# ML estimates

Formula	Method	Remark	n-type SBH [eV]
PtZn/GaN(10-10) stack	ML-r2SCAN with HSE06 band edges	this method failed a lab check	1.38